Machine-learning estimates for materials that may not exist.

Sr2YIn intermetallic (space group I4/mmm, tetragonal) by ML-r2SCAN meta-GGA => formation energy -0.25 eV/atom
zinc scandium indium selenide ZnScInSe4 (space group C2/c, monoclinic) by ML-r²SCAN+rVV10 => mean electron effective mass 0.272 m_e
interface of BaSnO3 with SrTi0.5Hf0.5O3 on PbTiO3(001) by an ML model of a dielectric-dependent hybrid + SOC (remark: this method failed a lab check) => hole barrier from the first layer into the second -0.47 eV
La3S4 on an AlGaSb2(110) substrate by ML-r2SCAN meta-GGA => interface energy 0.48 J/m²
rubidium gallium iodide RbGaI4 (space group P21/c, monoclinic), (100) surface plane, from the bulk band edges by ML-HSE06 hybrid DFT => ionization energy 6.72 eV
zirconium nickel gallium antimonide Zr2Ni2GaSb (space group I-42d, tetragonal) by ML-HSE06 hybrid DFT => predicted band gap 0.73 eV
potassium calcium plutonium oxide KCa2PuO6 (space group R3, rhombohedral) by ML-r2SCAN meta-GGA => mean linear thermal expansion at 300 K 11.5 ppm/K
a-SiO2/(Ra,Ba)Ox/a-HfO2 (Ra:Ba = 75:25 in the interlayer) by ML-r2SCAN meta-GGA (remark: a learned potential made the glass; this method failed a lab check; the HfO2 is largely crystalline) => threshold shift -1.224 V
amorphous Ge6Al72Se22 by ML-r²SCAN+rVV10 (remark: a learned potential made the glass) => Young's modulus 70 GPa
YNiTeO6 (space group P21, monoclinic) by ML-HSE06, on the structure from r²SCAN+U => electronic permittivity 4.71
Tb6SbAsN8O2 (space group Pm, monoclinic) by ML-HSE06 hybrid DFT => electronic permittivity 6.01
a-In2O3-SnO2-ZnO (molar ratio 36.1:39.5:24.5) by ML-r2SCAN meta-GGA (remark: a learned potential made the glass) => static dielectric constant 15.6